{"compound": "cubic PrMg(100)/cubic Cu(111)", "method": "ML-r2SCAN+rVV10", "remark": "this method failed a lab check", "work of separation [J/m²]": 2.38}
{"compound": "Ag₃Zr₂F₁₄ (silver zirconium fluoride)", "space_group": "P1̄, triclinic", "method": "ML-r2SCAN", "CBM effective mass [m_0]": 7.8}
{"compound": "interface between crystalline Ag₃Ru and amorphous Al₂O₃, interfacial oxygen 7 nm⁻²", "method": "ML-r2SCAN", "remark": "a learned potential made the glass", "unrelaxed work of separation [J/m²]": 2.15}
{"compound": "La₀.₅Y₀.₅ScO₃/Ba₀.₅Sr₀.₅ZrO₃ heterojunction on a (001) PrScO₃ substrate", "method": "an ML model of a dielectric-dependent hybrid+SOC", "remark": "this method failed a lab check", "VBO (first layer − the second layer) [eV]": 0.50}